## amorphous silicon-hydrogen (75 at.% Si and 25 at.% H, ρ = 2.046 g/cm³)
ML-r2SCAN+rVV10 results
remark: a learned potential made the glass
Young's modulus: 79 GPa

## Fe$_{61}$Ga$_{11}$P$_{28}$ amorphous alloy
ML-r²SCAN results
remark: a learned potential made the glass; the modulus is about 15% above a fully relaxed glass's
Young's modulus: 139 GPa

## a-Ti$_{0.86}$Ta$_{0.14}$O$_{2.07}$
ML-r2SCAN+rVV10 results
remark: a learned potential made the glass
Young's modulus: 118 GPa

## a-Hf$_{0.46}$Al$_{0.36}$Zr$_{0.18}$O$_{1.82}$
ML-r2SCAN+rVV10 results
remark: a learned potential made the glass
Young's modulus: 151 GPa

## a-Ge$_6$S$_5$Sb$_{23}$Se$_{66}$
ML-r2SCAN+rVV10 results
remark: a learned potential made the glass
Young's modulus: 18 GPa

## a-Ga$_{11}$S$_{76}$Te$_{13}$
ML-r2SCAN+rVV10 results
remark: a learned potential made the glass
Young's modulus: 16 GPa

## B$_{23}$Ni$_{77}$ amorphous alloy
ML-r²SCAN results
remark: a learned potential made the glass; the modulus is about 15% above a fully relaxed glass's
Young's modulus: 136 GPa

## a-Ta$_{0.84}$Si$_{0.14}$Nb$_{0.02}$O$_{2.43}$
ML-r2SCAN+rVV10 results
remark: a learned potential made the glass
Young's modulus: 87 GPa

## amorphous U70Zr22Ta8 oxide
ML-r2SCAN+rVV10 results
remark: a learned potential made the glass
Young's modulus: 82 GPa

## a-As$_{40}$Ge$_4$In$_{15}$Se$_{41}$
ML-r2SCAN+rVV10 results
remark: a learned potential made the glass
Young's modulus: 26 GPa

## a-Ge$_{36}$Sb$_{22}$Te$_{42}$
ML-r2SCAN+rVV10 results
remark: a learned potential made the glass
Young's modulus: 29 GPa

## Ga$_{10}$Lu$_{31}$Zr$_{59}$ amorphous alloy
ML-r²SCAN results
remark: a learned potential made the glass; the modulus is about 15% above a fully relaxed glass's
Young's modulus: 64 GPa

## amorphous Si55H45 at 1.948 g/cm³
ML-r2SCAN+rVV10 results
remark: a learned potential made the glass
Young's modulus: 62 GPa

## a-In$_{0.7}$Ge$_{0.24}$Sn$_{0.06}$O$_{1.65}$
ML-r2SCAN+rVV10 results
remark: a learned potential made the glass
Young's modulus: 101 GPa

## amorphous Si59Mg28Zn13 oxide
ML-r2SCAN+rVV10 results
remark: a learned potential made the glass
Young's modulus: 82 GPa

## a-Sn$_{0.6}$Ga$_{0.27}$In$_{0.13}$O$_{1.8}$
ML-r2SCAN+rVV10 results
remark: a learned potential made the glass
Young's modulus: 128 GPa